| Crystal | Space group | System | Method | Remark | Result |
|---|---|---|---|---|---|
| InCuPd2 | Pmmn | (010) surface | ML-r2SCAN | - | work function 4.51 eV |
| NbCs2Cl4F2 | I4/mmm | (111) surface | ML-r2SCAN+rVV10 | - | surface energy 0.17 J/m² |
| amorphous Y45Ti28W17Ca10 oxide | - | - | ML-r2SCAN | a learned potential made the glass | static dielectric constant 19.5 |
| Al0.75Ga0.25P/GaAs on GaAs(001) | - | - | ML-HSE06 + SOC | this method failed a lab check | hole barrier from the first layer into the second -0.76 eV |
| HgLi2Br4 | I4/mmm | - | ML-r2SCAN | - | electronic permittivity by r2SCAN 3.95 |
| trigonal Sc2C(01-11)/cubic BAs(111)B stack | - | - | ML-r2SCAN+rVV10 with HSE06 band edges | this method failed a lab check | electron barrier 1.12 eV |
| 1L WSe2 in contact with AuIn2(111) | - | - | ML-r2SCAN+rVV10 | - | unrelaxed work of separation 0.39 J/m² |
| AlScTeO6 | P-31c | B-for-O substitution | ML-DD-RSH-CAM | further charges may be stable | transition level above valence band (0/-1) 5.08 eV |
| InSe | R3m | I-for-Se substitution | ML-HSE06 | further charges may be stable | transition level above valence band (+1/0) 1.18 eV |
| SnPd6Zr | P4/mmm | (201) surface | ML-r2SCAN | - | surface energy 1.62 J/m² |
| AlAuTeSe | Cc | - | ML-r2SCAN | - | estimated band gap 1.66 eV |
| ScTaO4 | P2/c | Sc migration by the vacancy mechanism, charge: 3, path: the easiest | ML-HSE06 on a learned potential's paths | - | migration barrier 2.35 eV |
| BaO2 | P21/c | - | ML-r2SCAN | - | electronic permittivity 3.34 |
| Li4MnO3 | P63/mmc | - | ML-r2SCAN+U | - | hole mass 8.8 m_e |
| interface of In0.875Al0.125P with Zn0.4375Cd0.5625S0.4375Se0.5625 on a (001) InP substrate | - | - | ML-HSE06 + SOC | this method failed a lab check | electron barrier from the first layer into the second -0.21 eV |
| Pt3Sn(111) in contact with TaB(101) | - | - | ML-r2SCAN+rVV10 | this method failed a lab check | work of separation 3.83 J/m² |